# Values estimated by a neural network for real and hypothetical materials (not simulated directly)

## olivine-type BeAl₂O₄(101)/rhombohedral Sb₂Te₂Se(0001) heterojunction
ML-r²SCAN+rVV10 with HSE06 band edges results
valence band offset Ev(BeAl₂O₄) − Ev(Sb₂Te₂Se): -3.17 eV

## rock-salt LiI(100)/trigonal Ho₂O₂Se(011̄1) heterojunction
ML-r²SCAN+rVV10 with HSE06 band edges results
remark: 4f levels left out
valence band offset Ev(LiI) − Ev(Ho₂O₂Se): -0.75 eV

## PbFCl-type BaHBr(101)/hexagonal MoTe₂(0001) heterojunction
ML-r²SCAN+rVV10 with HSE06 band edges results
valence band offset Ev(BaHBr) − Ev(MoTe₂): -1.11 eV

## rhombohedral LiTaO₃(112̄0)/cubic Sc₂O₃(110) heterojunction
ML-r²SCAN+rVV10 with HSE06 band edges results
valence band offset Ev(LiTaO₃) − Ev(Sc₂O₃): -0.42 eV